{"compound": "amorphous Al71Te29 oxide", "method": "ML-r²SCAN+rVV10", "remark": "a learned potential made the glass", "mass per unit volume [g/cm³]": 4.12}
{"compound": "a-As36Se34Ge30", "method": "ML-r²SCAN+rVV10", "remark": "a learned potential made the glass", "mass per unit volume [g/cm³]": 4.68}
{"compound": "a-HfO2-Al2O3-SiO2 (molar ratio 93.3:2.6:4.1)", "method": "ML-r²SCAN+rVV10", "remark": "a learned potential made the glass", "mass per unit volume [g/cm³]": 9.01}
{"compound": "amorphous Bi65Ge35 oxide", "method": "ML-r²SCAN+rVV10", "remark": "a learned potential made the glass", "mass per unit volume [g/cm³]": 7.32}
{"compound": "amorphous La39Au33Hf28 oxide", "method": "ML-r²SCAN+rVV10", "remark": "a learned potential made the glass", "mass per unit volume [g/cm³]": 8.10}
{"compound": "amorphous Sn55Pd26Ga19 oxide", "method": "ML-r²SCAN+rVV10", "remark": "a learned potential made the glass", "mass per unit volume [g/cm³]": 6.29}
{"compound": "a-B2O3-Al2O3 (molar ratio 80:20)", "method": "ML-r²SCAN+rVV10", "remark": "a learned potential made the glass", "mass per unit volume [g/cm³]": 2.05}
{"compound": "a-Se58Te34B8", "method": "ML-r²SCAN+rVV10", "remark": "a learned potential made the glass", "mass per unit volume [g/cm³]": 4.73}